Estimates for ideal, clean interfaces

1. film of ZrW2(100) (Fd-3m) on TiH2(101) (I4/mmm): ML-r2SCAN+rVV10 ideal work of separation 3.23 J/m²
2. film of Nb3S4(10-10) (P63/m) on Ir(110) (Fm-3m): ML-r2SCAN+rVV10 ideal work of separation 2.98 J/m²
3. film of Yb3Si5(10-11) (P-62m) on AgGaSe2(101) (I-42d): ML-r2SCAN+rVV10 (remark: this method failed a lab check: work of separation) ideal work of separation 1.48 J/m²
4. film of Ba3P4(100) (Fdd2) on SrMg2N2(0001) (P-3m1): ML-r2SCAN+rVV10 ideal work of separation 0.91 J/m²
5. film of Sn(110) (I41/amd) on Zr(0001) (P63/mmc): ML-r2SCAN+rVV10 ideal work of separation 2.83 J/m²
6. film of Co(100) (Fm-3m) on Ba2PdF6(100) (Cmce): ML-r2SCAN+rVV10 (remark: this method failed a lab check: work of separation) ideal work of separation 0.73 J/m²
7. film of Ta2N(0001) (P-31m) on HfB12(111) (Fm-3m): ML-r2SCAN+rVV10 ideal work of separation 8.85 J/m²
8. Pt3Sn(111)/NbB(010): ML-r2SCAN+rVV10 (remark: this method has passed no lab check, and failed one on pairs that react) ideal work of separation 4.24 J/m²
9. film of NbO(100) (Pm-3m) on RuSe2(100) (Pa-3): ML-r2SCAN+rVV10 (remark: this method failed a lab check: work of separation) ideal work of separation 2.66 J/m²
10. film of Lu(0001) (P63/mmc) on NiSi2(111) (Fm-3m): ML-r2SCAN+rVV10 ideal work of separation 3.35 J/m²
11. film of Ni2Ge(100) (Pnma) on Tb2O2Te(102) (I4/mmm): ML-r2SCAN+rVV10 (remark: this method failed a lab check: work of separation) ideal work of separation 1.49 J/m²
12. P4/mmm NbIr(101) on P63/mmc Er(10-11): ML-r2SCAN+rVV10 ideal work of separation 3.62 J/m²
13. Y(0001)/NiSi(011): ML-r2SCAN+rVV10 (remark: this method has passed no lab check, and failed one on pairs that react) ideal work of separation 3.46 J/m²
14. film of Fe4N(110) (Pm-3m) on ErMg(100) (Pm-3m): ML-r2SCAN+rVV10 ideal work of separation 3.12 J/m²
15. film of Ni3C(10-14) (R-3c) on Ni3Si(100) (Pm-3m): ML-r2SCAN+rVV10 ideal work of separation 4.42 J/m²
16. film of In(101) (I4/mmm) on PaIr3(100) (Pm-3m): ML-r2SCAN+rVV10 ideal work of separation 3.6 J/m²
17. film of ZrTe(10-10) (P-6m2) on PbSe(110) (Fm-3m): ML-r2SCAN+rVV10 (remark: this method failed a lab check: work of separation) ideal work of separation 0.42 J/m²
18. film of Sn(101) (I41/amd) on TaAs2(10-1) (C2/m): ML-r2SCAN+rVV10 ideal work of separation 1.12 J/m²
19. Y(0001)/WB(110): ML-r2SCAN+rVV10 (remark: this method has passed no lab check, and failed one on pairs that react) ideal work of separation 3.57 J/m²
20. Pm-3m LiTl(100) on Pm-3n Mo3Si(111): ML-r2SCAN+rVV10 ideal work of separation 2.34 J/m²
21. film of ScS(100) (Fm-3m) on In2S3(001) (I41/amd): ML-r2SCAN+rVV10 (remark: this method failed a lab check: work of separation) ideal work of separation 1.25 J/m²
22. film of HoTl(100) (Pm-3m) on Cu2CdGeSe4(001) (I-42m): ML-r2SCAN+rVV10 (remark: this method failed a lab check: work of separation) ideal work of separation 2.89 J/m²
23. film of Ta3Al2C(100) (P4132) on Y4C5(110) (Pbam): ML-r2SCAN+rVV10 ideal work of separation 3.17 J/m²
24. film of NbN(10-10) (P-6m2) on TaNi2(001) (I4/mmm): ML-r2SCAN+rVV10 ideal work of separation 3.15 J/m²